Crystal & Method & Remark & Effective workfunction Φ$_{eff}$ [eV] \\
\hline
MnTi/amorphous ZrO$_2$, with 7 O/nm² at the interface & ML-r²SCAN & a learned potential made the glass; this method failed a lab check & 3.8 \\
crystalline NbVN$_2$/amorphous HfO$_2$, with 7 O/nm² at the interface & ML-r²SCAN & a learned potential made the glass; this method failed a lab check & 5.3 \\
largely disordered AlBa/amorphous SiO$_2$ & ML-r²SCAN & a learned potential made the glass; this method failed a lab check & 2.8 \\
IrSr/amorphous Al$_2$O$_3$ & ML-r²SCAN & a learned potential made the glass; this method failed a lab check & 3.3 \\
AlLu on amorphous Al2O3 with 7 O/nm² between them & ML-r²SCAN & a learned potential made the glass; this method failed a lab check & 3.2 \\
crystalline NbAlN$_2$/amorphous HfO$_2$ & ML-r²SCAN & a learned potential made the glass; this method failed a lab check & 3.9 \\
HfRu/amorphous SiO$_2$ & ML-r²SCAN & a learned potential made the glass; this method failed a lab check & 3.8 \\
largely disordered TiZr/amorphous ZrO$_2$ & ML-r²SCAN & a learned potential made the glass; this method failed a lab check & 3.6 \\
Be$_3$Ni/amorphous Al$_2$O$_3$, with 2 O/nm² at the interface & ML-r²SCAN & a learned potential made the glass; this method failed a lab check & 3.8 \\
V$_3$Hf/amorphous SiO$_2$ & ML-r²SCAN & a learned potential made the glass; this method failed a lab check & 3.7 \\
Pb$_3$Pt/amorphous HfSiO$_4$ & ML-r²SCAN & a learned potential made the glass; this method failed a lab check & 4.2 \\
AgPt/amorphous ZrO$_2$ & ML-r²SCAN & a learned potential made the glass; this method failed a lab check & 4.4 \\
OsMg/amorphous ZrO$_2$ & ML-r²SCAN & a learned potential made the glass; this method failed a lab check & 3.6 \\
Al/amorphous ZrO$_2$, with 7 O/nm² at the interface & ML-r²SCAN & a learned potential made the glass; this method failed a lab check & 3.5 \\
Ti$_3$W/amorphous ZrO$_2$ & ML-r²SCAN & a learned potential made the glass; this method failed a lab check & 3.8 \\
IrMg/amorphous HfO$_2$ & ML-r²SCAN & a learned potential made the glass; this method failed a lab check & 3.5 \\
crystalline V$_3$TaN$_4$/amorphous ZrO$_2$, with 2 O/nm² at the interface & ML-r²SCAN & a learned potential made the glass; this method failed a lab check & 4.2 \\
Ag$_3$Ru/amorphous HfO$_2$ & ML-r²SCAN & a learned potential made the glass; this method failed a lab check & 4.1 \\
W3Os on amorphous HfO2 & ML-r²SCAN & a learned potential made the glass; this method failed a lab check & 4.0 \\
BiLa/amorphous ZrO$_2$ & ML-r²SCAN & a learned potential made the glass; this method failed a lab check & 3.5 \\
CaHf on amorphous SiO2 & ML-r²SCAN & a learned potential made the glass; this method failed a lab check & 3.0 \\
BaTl/amorphous SiO$_2$ & ML-r²SCAN & a learned potential made the glass; this method failed a lab check & 2.9 \\
AlMg/amorphous ZrO$_2$, with 2 O/nm² at the interface & ML-r²SCAN & a learned potential made the glass; this method failed a lab check & 3.5 \\
PtW/amorphous HfO$_2$ & ML-r²SCAN & a learned potential made the glass; this method failed a lab check & 4.4 \\
crystalline HfTiC2 on amorphous ZrO2 with 7 O/nm² between them & ML-r²SCAN & a learned potential made the glass; this method failed a lab check & 3.6 \\
crystalline TaWN2 on amorphous ZrO2 & ML-r²SCAN & a learned potential made the glass; this method failed a lab check & 4.4 \\
crystalline Ta3WN4 on amorphous Al2O3 & ML-r²SCAN & a learned potential made the glass; this method failed a lab check & 5.0 \\
largely disordered TiZr/amorphous Al$_2$O$_3$, with 4.5 O/nm² at the interface & ML-r²SCAN & a learned potential made the glass; this method failed a lab check & 3.6 \\
TaZr on amorphous HfO2 with 4.5 O/nm² between them & ML-r²SCAN & a learned potential made the glass; this method failed a lab check & 3.6 \\
largely disordered BaMo/amorphous ZrO$_2$, with 2 O/nm² at the interface & ML-r²SCAN & a learned potential made the glass; this method failed a lab check & 3.4 \\
Al3Hf on amorphous Al2O3 & ML-r²SCAN & a learned potential made the glass; this method failed a lab check & 3.7 \\
HfOs/amorphous Al$_2$O$_3$ & ML-r²SCAN & a learned potential made the glass; this method failed a lab check & 3.7 \\